Output of a DFT surrogate for possibly hypothetical materials (not first-principles results).

With ML-r2SCAN+rVV10, we obtain for CoAl(110) on W-ended WC(0001) (tungsten carbide structure) (remark: this method failed a lab check) a reversible work per unit area to separate the interface into two free surfaces of 4.9 J/m^2.
With ML-r2SCAN+rVV10, we obtain for RuAl(110) on Ta-ended Ta2AlC(0001) (211 MAX structure) (remark: this method failed a lab check) a reversible work per unit area to separate the interface into two free surfaces of 5.4 J/m^2.
With ML-r2SCAN+rVV10, we obtain for the interface between Hf (0001) and rutile-structured TiO2 (110) (remark: this method failed a lab check) a reversible work per unit area to separate the interface into two free surfaces of 3.4 J/m^2.
Calculations on the interface between Ru (0001) and TaN-ended Ta2N (−12−11) with ML-r2SCAN+rVV10 (remark: this method failed a lab check) yield a reversible work per unit area to separate the interface into two free surfaces of 5.0 J/m^2.
Calculations on the interface between Pd (001) and CaZrO3 (001) with ML-r2SCAN+rVV10 (remark: this method failed a lab check) yield a reversible work per unit area to separate the interface into two free surfaces of 1.4 J/m^2.
With ML-r2SCAN+rVV10, we obtain for the interface between Al (111) and Sr2TiO4 (001) (remark: this method failed a lab check) a reversible work per unit area to separate the interface into two free surfaces of 1.1 J/m^2.
Calculations on the interface between Ni (001) and B-ended W2B (001) with ML-r2SCAN+rVV10 (remark: this method failed a lab check) yield a reversible work per unit area to separate the interface into two free surfaces of 4.9 J/m^2.
Calculations on Pb(111) on LiAlO2(100) (γ-LiAlO2 structure) with ML-r2SCAN+rVV10 (remark: this method failed a lab check) yield a reversible work per unit area to separate the interface into two free surfaces of 0.3 J/m^2.
With ML-r2SCAN+rVV10, we obtain for the interface between Re (0001) and Y2O3 (110) (remark: this method failed a lab check) a reversible work per unit area to separate the interface into two free surfaces of 1.5 J/m^2.
With ML-r2SCAN+rVV10, we obtain for the interface between Ta (110) and YB-ended YB2 (11−21) (remark: this method failed a lab check) a reversible work per unit area to separate the interface into two free surfaces of 3.9 J/m^2.
Calculations on the interface between Bi (0001) and PdSi (111) with ML-r2SCAN+rVV10 (remark: this method failed a lab check) yield a reversible work per unit area to separate the interface into two free surfaces of 1.0 J/m^2.
Calculations on Ti(0001) on Ta2C(01−12) (anti-CdI2 structure) with ML-r2SCAN+rVV10 (remark: this method failed a lab check) yield a reversible work per unit area to separate the interface into two free surfaces of 4.5 J/m^2.
With ML-r2SCAN+rVV10, we obtain for the interface between Ag (111) and rutile-structured GeO2 (101) (remark: this method failed a lab check) a reversible work per unit area to separate the interface into two free surfaces of 1.0 J/m^2.
With ML-r2SCAN+rVV10, we obtain for Ga(010) on NiGe(210) (MnP structure) (remark: this method failed a lab check) a reversible work per unit area to separate the interface into two free surfaces of 2.0 J/m^2.
Calculations on the interface between Ag (001) and B-ended HfB2 (0001) with ML-r2SCAN+rVV10 (remark: this method failed a lab check) yield a reversible work per unit area to separate the interface into two free surfaces of 2.9 J/m^2.
With ML-r2SCAN+rVV10, we obtain for Mo(110) on WO3(001) (monoclinic tungsten trioxide structure) (remark: this method failed a lab check) a reversible work per unit area to separate the interface into two free surfaces of 1.9 J/m^2.
Calculations on Au(111) on Mo-ended Mo3Si(110) (A15 structure) with ML-r2SCAN+rVV10 (remark: this method failed a lab check) yield a reversible work per unit area to separate the interface into two free surfaces of 3.5 J/m^2.
Calculations on the interface between Fe (110) and B-ended MgB2 (10−14) with ML-r2SCAN+rVV10 (remark: this method failed a lab check) yield a reversible work per unit area to separate the interface into two free surfaces of 3.3 J/m^2.
Calculations on the interface between Sn (100) and YPO4 (100) with ML-r2SCAN+rVV10 (remark: this method failed a lab check) yield a reversible work per unit area to separate the interface into two free surfaces of 0.5 J/m^2.
With ML-r2SCAN+rVV10, we obtain for Os(0001) on OsB2(110) (ruthenium diboride structure) (remark: this method failed a lab check) a reversible work per unit area to separate the interface into two free surfaces of 4.7 J/m^2.
Calculations on Ba(110) on ZrN(110) (rock salt structure) with ML-r2SCAN+rVV10 (remark: this method failed a lab check) yield a reversible work per unit area to separate the interface into two free surfaces of 2.1 J/m^2.
Calculations on the interface between Os (0001) and BiOCl (001) with ML-r2SCAN+rVV10 (remark: this method failed a lab check) yield a reversible work per unit area to separate the interface into two free surfaces of 0.5 J/m^2.
With ML-r2SCAN+rVV10, we obtain for the interface between Ni (111) and TiAl-ended Ti3AlN (001) (remark: this method failed a lab check) a reversible work per unit area to separate the interface into two free surfaces of 4.2 J/m^2.
Calculations on the interface between TiAl (101) and NaF (001) with ML-r2SCAN+rVV10 (remark: this method failed a lab check) yield a reversible work per unit area to separate the interface into two free surfaces of 0.4 J/m^2.
With ML-r2SCAN+rVV10, we obtain for the interface between Pd (111) and Nb-ended Nb2AlC (0001) (remark: this method failed a lab check) a reversible work per unit area to separate the interface into two free surfaces of 5.5 J/m^2.
With ML-r2SCAN+rVV10, we obtain for In(101) on VSi2(11−21) (C40 structure) (remark: this method failed a lab check) a reversible work per unit area to separate the interface into two free surfaces of 1.6 J/m^2.
Calculations on the interface between Mg (0001) and CaMoO4 (112) with ML-r2SCAN+rVV10 (remark: this method failed a lab check) yield a reversible work per unit area to separate the interface into two free surfaces of 1.0 J/m^2.
Calculations on the interface between Ga (010) and CoSi2 (111) with ML-r2SCAN+rVV10 (remark: this method failed a lab check) yield a reversible work per unit area to separate the interface into two free surfaces of 2.4 J/m^2.
With ML-r2SCAN+rVV10, we obtain for the interface between Pd (001) and quartz-structured GeO2 (0001) (remark: this method failed a lab check) a reversible work per unit area to separate the interface into two free surfaces of 0.5 J/m^2.
Calculations on the interface between TiN (001) and LaInO3 (010) with ML-r2SCAN+rVV10 (remark: this method failed a lab check) yield a reversible work per unit area to separate the interface into two free surfaces of 2.3 J/m^2.
With ML-r2SCAN+rVV10, we obtain for the interface between Cr (110) and CeO2 (111) (remark: this method failed a lab check) a reversible work per unit area to separate the interface into two free surfaces of 2.6 J/m^2.
Calculations on the interface between Au (001) and TaSi2 (11−21) with ML-r2SCAN+rVV10 (remark: this method failed a lab check) yield a reversible work per unit area to separate the interface into two free surfaces of 2.8 J/m^2.